In place of calculations or measurements, all entries below give a machine-learned model's estimate of what the named method would yield. Some random noise has been added.

The entry for a defect pair of a molybdenum interstitial defect and a silver interstitial defect (Mo<sub>i</sub>–Ag<sub>i</sub>) in zinc-blende boron arsenide records the ML-predicted HSE06 E<sub>b</sub> for neutral defects (> 0 is attractive) as 1.1 eV.
Q: What is the ML-predicted HSE06 binding energy (positive if they attract) (between neutral defects) for V_{Si}-Crᵢ in zinc-blende SiGe (F4̄3m, No. 216, chemically ordered alloy)? A: 2.7 eV.
In ML-predicted HSE06, the pairing energy for neutral pair from neutral constituents (energy released on pairing) associated with Sn_Ga-Bi_Ga in GaN is 0.4 eV.
We consider a vacancy decorated with one As on adjacent substitutional sites in diamond cubic Si (Fd-3m) with an extra vanadium atom between lattice sites attached, for which the ML-predicted HSE06 incremental binding energy (separate cluster and interstitial minus the combined complex, all neutral) is 2.9 eV.
For the TaRh₃ (relaxed from COD 1537859)/Si(001) heterointerface hosting a single H interstitial (remark: an idealized interface), the segregation energy (final minus initial energy as the dopant leaves the semiconductor interior for the best interface site) at the ML-predicted r2SCAN level of theory is -1.4 eV.
Going by ML-predicted HSE06, the incremental binding energy (separate cluster and interstitial minus the combined complex, all neutral) for the vacancy-centred AsV cluster in diamond-cubic Ge (Fd-3m) after capturing the Ru interstitial should be 3.58 eV.
With the ML-predicted HSE06 functional, the association energy for neutral defects (energy cost of separating the pair) for Na_Si–Feᵢ in zincblende Si₀.₅Ge₀.₅ (ordered alloy) works out to about 1.74 eV.
Modelling an As atom occupying a Si lattice site next to vanadium at an interstitial site in Si2N2O (Cmc21) with ML-predicted HSE06, one finds that the binding energy (positive if they attract) (between neutral defects) is 3.9 eV.
ML-predicted r2SCAN segregation energy (best interface site versus semiconductor bulk, negative values favour pile-up) for an extra Ni atom between lattice sites at the interface between Pt₃Sn (relaxed from COD 1523555) and Ge(001) (remark: an idealized interface): -1.53 eV.
Estimated binding energy of the complex (neutral pair from neutral constituents, energy cost of separating the pair) for the Ni-Au pair (Ni<sub>i</sub>–Au<sub>i</sub>) in 2H-tungsten disulfide (ML-predicted HSE06): about 0.7 eV.
Entry for the In(101)/TiSi-ended Ti₅Si₃(101̄1) stack with 0.92 ML of Cl between the layers (remark: not checked against measurements): ML-predicted r2SCAN relaxed work of adhesion = about 0.27 J/m2.
Within ML-predicted HSE06, the association energy for neutral defects (positive if bound) for Na on Ge's site next to interstitial W in diamond-cubic Ge (Fd-3m) comes to about 2.7 eV.
Applied to La(111) bonded to Hf-ended SrHfO₃(010) with B at an areal density of 11.3 nm^-2 in between (remark: this method failed a lab check: a work of adhesion's change between two substrates), ML-predicted r2SCAN+rVV10 gives the relaxed work of separation (impurity left on the energetically preferred surface) as about 1.0 J/m2.
At the ML-predicted r2SCAN+rVV10 level, the film-substrate work of separation (including relaxation, with the impurity remaining on the surface where it is more stable) for BaO(001) coated with Au(111), with 3.8e14 atoms/cm² of Cl at the boundary (remark: this method failed a lab check: a work of adhesion's change between two substrates) is about 0.7 J/m2.
The ML-predicted r2SCAN number for the relaxed work of separation of an overlayer of Sn(100) on HfSi(210) with C impurities at 1.2e15 cm⁻² at the buried interface (remark: not checked against measurements) is 0.4 J/m2.
The ML-predicted r2SCAN+rVV10 number for the relaxed separation energy per unit area of Co(0001) on Mo₂C(101) with H at 7.1 atoms per nm² between them (remark: this method has passed no lab check, and failed one on pairs that react) is about 3.3 J/m2.
The relaxed work of separation (impurity left on the energetically preferred surface) for the Os(0001)/MoN(101̄0) junction incorporating 7.0e14 atoms/cm² of Ti (remark: this method has passed no lab check, and failed one on pairs that react), according to ML-predicted r2SCAN+rVV10, is 3.55 J/m2.
